Nb2FeIn in P4/mmm by ML-r2SCAN -> best-axis ρλ 14.4 ×10⁻¹⁶ Ω m²
ordered Ge0.5Si0.5O2(01-12) in P3_121 by ML-r2SCAN -> mean tensile surface stress (τ_11 + τ_22)/2 0.40 N/m